At the ML-HSE level, Zr<sub>La</sub> in lanthanum fluoride selenide in #194 (remark: further charges may be stable) shows a transition level ε(0/-) measured from the VBM of 2.68 eV.
At the ML-HSE level, Fe<sub>Sc</sub> in ScBiO<sub>3</sub> in #161 (remark: further charges may be stable) shows a transition level ε(0/-) measured from the VBM of 2.82 eV.